Predictions of a model fitted to DFT for real and hypothetical materials (not first-principles results).

When the a-Al2O3/Ta3Be interface is calculated with ML-r2SCAN (remark: a learned potential made the glass), the unrelaxed interfacial separation energy per unit area is 2.98 J/m².

We ran ML-r2SCAN on the TaRu/CdS(000-1) interface and found that its specific interfacial energy is 0.15 J/m².

We ran ML-RPBE on the (100) facet of Sn3RuSb7 in Pnma and found that its H adsorption energy (RPBE) is 0.11 eV.

We ran ML-r2SCAN+rVV10 on amorphous Hf0.93Lu0.07O1.241N0.483 (remark: a learned potential made the glass) and found that its formation energy is -3.14 eV/atom.

We ran ML-r2SCAN+rVV10 with HSE06 band edges on a vacancy on the cadmium sublattice in ordered CdTe0.5Se0.5 in I-42d (in the growth regime where the defect forms most readily) (remark: further charges may be stable) and found that its formation energy with the Fermi level at midgap is 1.61 eV.

We ran ML-r2SCAN+rVV10 with HSE06 band edges on Pnma PdSi(011) on P21/m HfS3(001) (remark: this method failed a lab check) and found that its electron injection barrier is 0.24 eV.

We ran ML-HSE06 on Mg6P7SN15 in Pnma and found that its clamped-ion dielectric permittivity ε(∞) is 3.81.

When ordered Zn0.5Cd0.5H2 in Pbcn is calculated with ML-r2SCAN, the formation energy from the elements is 0.11 eV/atom.

When BBi3O9 in C2221 is calculated with ML-r2SCAN+U, the effective mass of electrons is 0.35 m_e.

When MgZrNiO4 in P1 is calculated with ML-r2SCAN, quasi-harmonic to first order, the average linear CTE at 300 K (r2SCAN) is 7.7 ppm/°C.

We ran ML-r2SCAN on Li2SiTeO6 in R3 and found that its effective mass of a hole (m*_h) is 6.7 m_e.

We ran ML-r2SCAN+rVV10 with HSE06 band edges on W vacancy in WMoS4 in P-3m1 (remark: further charges may be stable) and found that its acceptor ionization energy (0/-) is 0.37 eV.

We ran ML-r2SCAN+rVV10 on Ba2Sr4Se3O3 in P-3m1 (temperature: 300 K) and found that its κ_L (isotopically pure) is 3.3 W/m-K.

When a β-AlGaO3/β-AlxIn1−xGaO3 (x = 0.5) heterostructure (substrate: β-AlGaO3(010)) is calculated with an ML model of a dielectric-dependent hybrid+SOC (remark: this method failed a lab check), the conduction band lineup (second layer measured from the first layer) is -1.36 eV.

When AuAl2 in I4/mcm is calculated with ML-r2SCAN, the K_0 is 116 GPa.

When the trigonal Ni2In3(01-11)/post-perovskite CaPtO3(010) interface, fit 2 is calculated with ML-r2SCAN+rVV10 (remark: this method failed a lab check), the interfacial work of separation is 2.14 J/m².